Estimates for ideal, clean interfaces

Compound & Theory & Remark & Result \\
\hline
Mn2Au(001) deposited on FeNi3(100) & ML-r²SCAN+rVV10 & - & separation work 4.3 J/m² \\
P63/mmc Ti3Al(10-10) on Fm-3m Pd(111) & ML-r²SCAN+rVV10 & - & separation work 5.36 J/m² \\
Sr(111)/Ta2O5(111) & ML-r²SCAN+rVV10 & this method failed a lab check: a work of adhesion's change between two substrates & ideal work of separation (W_sep) 1.57 J/m² \\
TaRu(110) deposited on Ta2N(0001) & ML-r²SCAN+rVV10 & - & separation work 5.66 J/m² \\
Pm(0001) deposited on ZnSe(110) & ML-r²SCAN+rVV10 & this method failed a lab check: work of separation & separation work 1.8 J/m² \\
Pt2Ge(10-10) deposited on MgI2(0001) & ML-r²SCAN+rVV10 & this method failed a lab check: work of separation & separation work 0.4 J/m² \\
Zr(10-10) deposited on Ta(100) & ML-r²SCAN+rVV10 & - & separation work 4.21 J/m² \\
Fm-3m Rb2Se(110) on F-43m SiGe(110) & ML-r²SCAN+rVV10 & - & separation work 0.77 J/m² \\
NdCd(100) deposited on Ta2N(10-10) & ML-r²SCAN+rVV10 & - & separation work 3.18 J/m² \\
Ni(111) deposited on CaS(100) & ML-r²SCAN+rVV10 & this method failed a lab check: work of separation & separation work 1.19 J/m² \\
NbC(100) deposited on Hf(10-11) & ML-r²SCAN+rVV10 & - & separation work 3.74 J/m² \\
Mo3Ga(110) deposited on Zn(0001) & ML-r²SCAN+rVV10 & - & separation work 3.89 J/m² \\
ZrS(001) deposited on Sb2Te(0001) & ML-r²SCAN+rVV10 & - & separation work 0.59 J/m² \\
TmIn3(110) deposited on RbHoSe2(10-14) & ML-r²SCAN+rVV10 & this method failed a lab check: work of separation & separation work 0.93 J/m² \\
P-3m1 ZrTe2(0001) on F-43m CdS(111)A & ML-r²SCAN+rVV10 & this method failed a lab check: work of separation & separation work 0.4 J/m² \\
Ta2N(10-10) deposited on Cs(110) & ML-r²SCAN+rVV10 & - & separation work 0.88 J/m² \\
P-3m1 Ta2C(01-11) on C2/c Cu6Sn5(100) & ML-r²SCAN+rVV10 & - & separation work 2.64 J/m² \\
HfTe2(0001) deposited on Ba2NF(01-12) & ML-r²SCAN+rVV10 & this method failed a lab check: work of separation & separation work 0.61 J/m² \\
Ti(0001) deposited on NbGa3(112) & ML-r²SCAN+rVV10 & - & separation work 3.91 J/m² \\
K(100) deposited on YH2(110) & ML-r²SCAN+rVV10 & - & separation work 0.64 J/m² \\
YAg(111) deposited on ZrSe2(0001) & ML-r²SCAN+rVV10 & this method failed a lab check: work of separation & separation work 1.73 J/m² \\
Os(0001) deposited on NbPd3(001) & ML-r²SCAN+rVV10 & - & separation work 5.59 J/m² \\
BaZnOS(110) deposited on HfSiO4(100) & ML-r²SCAN+rVV10 & - & separation work 1.27 J/m² \\
Ag(100) deposited on monoclinic MoO2(10-1) & ML-r²SCAN+rVV10 & - & separation work 0.94 J/m² \\
KPrS2(10-14) deposited on NaBr(110) & ML-r²SCAN+rVV10 & - & separation work 0.43 J/m² \\
Zr(10-10) deposited on Cu(111) & ML-r²SCAN+rVV10 & - & separation work 3.52 J/m² \\
Ni(111) on WO3(001) (monoclinic tungsten trioxide structure) & ML-r²SCAN+rVV10 & this method failed a lab check: a work of adhesion's change between two substrates & ideal work of separation (W_sep) 0.95 J/m² \\
I41/amd WB(001) on R3c BiFeO3(11-20) & ML-r²SCAN+rVV10 & this method failed a lab check: work of separation & separation work 1.95 J/m² \\
Si(100) deposited on BeSe(100) & ML-r²SCAN+rVV10 & - & separation work 1.08 J/m² \\
ScB2(11-20) deposited on Tb(10-11) & ML-r²SCAN+rVV10 & - & separation work 3.09 J/m² \\
P63/mmc Be(10-10) on Pnnm Zr2Se(110) & ML-r²SCAN+rVV10 & - & separation work 3.29 J/m² \\
Zr5Si3(0001) deposited on KLuS2(0001) & ML-r²SCAN+rVV10 & this method failed a lab check: work of separation & separation work 1 J/m² \\